Surrogate-model predictions

{"compound": "wurtzite BeO", "system": "S_O-Te_O pair", "method": "estimated HSE06", "binding energy (positive if they attract) (S_O(+2) + Te_O(+2) → S_O–Te_O(+4)) [eV]": -0.32}
{"compound": "zinc-blende ZnS", "system": "interstitial Mn beside Sn in place of one Zn atom", "method": "estimated HSE06", "binding energy evaluated at the conduction band's bottom [eV]": 0.97}